Rough figures, taken from calculations and perturbed at random

approximate HSE06 run on HfO₂ [Pca2₁], magnesium substitutional on hafnium paired with a zirconium substitutional on hafnium finished: trap level Et − Ev (0/2-) = 0.9 eV